compound & symmetry & method & remark & result \\
\hline
Ga$_{3}$H$_{6}$Ru & R$\bar{3}$m & ML-r²SCAN & - & volume 11.0 Å3/atom \\
Rb$_{2}$LiCaCl$_{5}$ & Cmc2$_{1}$, #36 & ML-r2SCAN+SOC & - & E$_{g}$ (r2SCAN+SOC) 5.78 eV \\
Mg$_{2}$SiO$_{4}$(100) with an In(101) overlayer & - & ML-r2SCAN+rVV10 & this method failed a lab check & angle of contact 70 deg \\
Hf3CSn & Cmcm & ML-r²SCAN & - & opaque-surface solar absorptance α$_{sol}$ 49.1 % \\
GeMn$_{3}$Sc$_{2}$ & R$\bar{3}$m & ML-r²SCAN & - & elastic modulus c$_{13}$ 32 GPa \\
Hg$_{12}$Ni$_{4}$Sr & P6/mmm & ML-r²SCAN & - & elastic modulus c$_{44}$ 15.1 GPa \\
AlLa$_{2}$Pd$_{8}$Sr$_{2}$Zn$_{9}$ & P$\bar{4}$m2 & ML-r²SCAN & - & lowest plasmon energy 11.4 eV \\
CH6P8O5 & P21/m & ML-r2SCAN+rVV10 & - & K 13 GPa \\
As$_{2}$Ca$_{5}$O$_{12}$Si & P$\bar{1}$ & ML-r²SCAN & - & mean sound velocity v$_{m}$ 3.83 km/s \\
As$_{2}$Ga$_{3}$LiNb$_{4}$Se$_{20}$ & P$\bar{4}$m2 & ML-r²SCAN & - & maximum e$_{31}$,f 0.136 C m⁻² \\
AgLuS$_{3}$Sr & Cmcm & ML-r2SCAN+rVV10 & - & Young's modulus of elasticity 66 GPa \\
Ca$_{2}$Mn$_{4}$NaRb$_{2}$S$_{3}$ & P4/mmm & ML-r²SCAN & - & absolute value of the spin polarization at E$_{F}$ 0.6 % \\